Estimated by a model fitted to DFT

## Ca3SnO(100) on MgTe2(100)
ML-r2SCAN+rVV10 results
work per unit area to separate the interface into two free surfaces: 1.3 J m⁻²

## CuInS2(110) on CaZrO3(100)
ML-r2SCAN+rVV10 results
work per unit area to separate the interface into two free surfaces: 1.1 J m⁻²

## I4/mmm Ba2HfS4(001) on Fm-3m BaTe(100)
ML-r2SCAN+rVV10 results
work per unit area to separate the interface into two free surfaces: 0.9 J m⁻²

## Zr3AlN(001) on bcc W(110)
ML-r2SCAN+rVV10 results
work per unit area to separate the interface into two free surfaces: 4.3 J m⁻²

## Ti5Se4(100) on cubic GeTe(110)
ML-r2SCAN+rVV10 results
remark: this method failed a lab check: work of separation
work per unit area to separate the interface into two free surfaces: 0.4 J m⁻²

## I4/mcm Ta2Ni(110) on Im-3m Li(100)
ML-r2SCAN+rVV10 results
work per unit area to separate the interface into two free surfaces: 2.4 J m⁻²

## SnTe(100) on YOF(0001)
ML-r2SCAN+rVV10 results
work per unit area to separate the interface into two free surfaces: 0.3 J m⁻²

## TiAl3(001) on PdGa(100)
ML-r2SCAN+rVV10 results
work per unit area to separate the interface into two free surfaces: 2.8 J m⁻²

## Ti2AlC(0001) on Ag2SO4(011)
ML-r2SCAN+rVV10 results
remark: this method failed a lab check: work of separation
work per unit area to separate the interface into two free surfaces: 3 J m⁻²

## Ti(10-10) on Cs2S(001)
ML-r2SCAN+rVV10 results
remark: this method failed a lab check: work of separation
work per unit area to separate the interface into two free surfaces: 1.2 J m⁻²

## Pm-3m YbHg(100) on Fd-3m YNi2(100)
ML-r2SCAN+rVV10 results
work per unit area to separate the interface into two free surfaces: 2.7 J m⁻²

## Pnma CaZrO3(010) on F-43m GaP(110)
ML-r2SCAN+rVV10 results
work per unit area to separate the interface into two free surfaces: 1.1 J m⁻²

## TiH2(101) on TiAl3(112)
ML-r2SCAN+rVV10 results
work per unit area to separate the interface into two free surfaces: 2.3 J m⁻²

## P4/mbm Ta3B2(100) on R-3m CaGa2As2(11-20)
ML-r2SCAN+rVV10 results
remark: this method failed a lab check: work of separation
work per unit area to separate the interface into two free surfaces: 2.7 J m⁻²

## Pm-3m TiIr3(111) on I41/amd Sn(110)
ML-r2SCAN+rVV10 results
work per unit area to separate the interface into two free surfaces: 3.1 J m⁻²

## CoAl(110)/CrB-type TaB(111)
ML-r2SCAN+rVV10 results
remark: this method has passed no lab check, and failed one on pairs that react
reversible work per unit area to separate the interface into two free surfaces: 4.2 J m⁻²

## Pnma NiGe(101) on P-6c2 BaTiSi3O9(0001)
ML-r2SCAN+rVV10 results
remark: this method failed a lab check: work of separation
work per unit area to separate the interface into two free surfaces: 1.1 J m⁻²

## Hf(0001)/scheelite-type HfGeO4(001)
ML-r2SCAN+rVV10 results
remark: this method failed a lab check: a work of adhesion's change between two substrates
reversible work per unit area to separate the interface into two free surfaces: 3.6 J m⁻²

## MnGa(001) on NiAs(10-10)
ML-r2SCAN+rVV10 results
work per unit area to separate the interface into two free surfaces: 2.8 J m⁻²

## Ti2C(100) on tetragonal PbTiO3(210)
ML-r2SCAN+rVV10 results
remark: this method failed a lab check: work of separation
work per unit area to separate the interface into two free surfaces: 3.5 J m⁻²

## Fd-3m LaNi2(100) on I4/mmm NbGa3(112)
ML-r2SCAN+rVV10 results
work per unit area to separate the interface into two free surfaces: 3 J m⁻²

## PaIr3(111) on TiC(100)
ML-r2SCAN+rVV10 results
work per unit area to separate the interface into two free surfaces: 2.8 J m⁻²

## Si3Ge(210) [diamond structure (310)] on BaMoO4(001)
ML-r2SCAN+rVV10 results
work per unit area to separate the interface into two free surfaces: 0.9 J m⁻²

## Cr3C(001) on ZnO(10-10)
ML-r2SCAN+rVV10 results
remark: this method failed a lab check: work of separation
work per unit area to separate the interface into two free surfaces: 3.3 J m⁻²

## Zr3AlN(021) on TbAs(100)
ML-r2SCAN+rVV10 results
work per unit area to separate the interface into two free surfaces: 2.1 J m⁻²

## I4/mmm Pt2Si(100) on Pnma CaSnO3(001)
ML-r2SCAN+rVV10 results
remark: this method failed a lab check: work of separation
work per unit area to separate the interface into two free surfaces: 1.8 J m⁻²

## LaRu2(111) on Dy(10-10)
ML-r2SCAN+rVV10 results
work per unit area to separate the interface into two free surfaces: 2.8 J m⁻²

## AlTi4N3(0001) on Al4C3(0001)
ML-r2SCAN+rVV10 results
remark: this method failed a lab check: work of separation
work per unit area to separate the interface into two free surfaces: 2.5 J m⁻²

## Sr(001) on CaWO4(112) (scheelite structure)
ML-r2SCAN+rVV10 results
remark: this method failed a lab check: a work of adhesion's change between two substrates
reversible work per unit area to separate the interface into two free surfaces: 0.9 J m⁻²

## Ti3AlC(100) on AlB2-type YSi2(11-20)
ML-r2SCAN+rVV10 results
work per unit area to separate the interface into two free surfaces: 2.8 J m⁻²

## PtSi(011) on CaI2(0001)
ML-r2SCAN+rVV10 results
remark: this method failed a lab check: work of separation
work per unit area to separate the interface into two free surfaces: 0.3 J m⁻²

## Ni3P(100) on Y5Ge3(10-10)
ML-r2SCAN+rVV10 results
work per unit area to separate the interface into two free surfaces: 3.4 J m⁻²